Machine-learning estimates, not calculations

zinc-blende GaSb (F-43m), interstitial K next to interstitial Na; ML-predicted HSE06 hybrid DFT; binding energy (positive if they attract) (between neutral defects) 0.02 eV
3C-SiC (F4̄3m), Sn on the Si site next to Cl on the C site; surrogate HSE06 hybrid DFT (remark: shallow levels aren't counted); transition level above valence band (+2/+1) 1.57 eV
monoclinic ZrO2 (P21/c), Mg on Zr's site next to interstitial Cr; estimated HSE06 hybrid DFT (remark: shallow levels aren't counted); transition level above valence band (-1/-2) 4.48 eV
HfZrO₄ (Pc), antisite Zr on the Hf sublattice next to Sc on the Hf site, an ordered alloy; surrogate HSE06 hybrid DFT; binding energy (positive if they attract) (Sc_Hf(+1) + Zr_Hf(0) → Sc_Hf–Zr_Hf(+1)) 0.11 eV
monoclinic HfO2 (P21/c), Ti on Hf's site next to interstitial vanadium (V, which isn't a vacancy); ML-estimated HSE06 hybrid DFT; binding energy (positive if they attract) (Ti_Hf(+1) + vanadium_i(+3) → Ti_Hf–vanadium_i(+4)) 0.2 eV
diamond-cubic C (Fd3̄m), interstitial Re diffusion, neutral charge state; ML-estimated r2SCAN meta-GGA; migration barrier 3.42 eV
diamond cubic Si (Fd-3m), Sb on Si's site next to interstitial Co; estimated HSE06 hybrid DFT; binding energy (positive if they attract) (Fermi level at the conduction band's bottom) 0.06 eV
sapphire (Al₂O₃), vanadium in an interstitial position next to a missing Al atom; ML-HSE06 hybrid DFT; binding energy (positive if they attract) (v_Al(-3) + vanadium_i(+3) → v_Al–vanadium_i(0)) 4.96 eV